# Approximate values from a learned model (not first-principles results)

[ML-DFT (r2SCAN)] InCo₂CrC (space group P4/mmm, no. 123): K_0 = 174 GPa